# A fitted model's guesses for real and hypothetical materials (not first-principles results)

ML-HSE06 + SOC predicts that In0.3125Ga0.6875As0.25P0.75/AlAs0.3125P0.6875 on GaAs(001) (remark: this method failed a lab check) has a ΔE$_{v}$ (In$_{0.3125}$Ga$_{0.6875}$As$_{0.25}$P$_{0.75}$ relative to AlAs$_{0.3125}$P$_{0.6875}$) of 0.5 eV.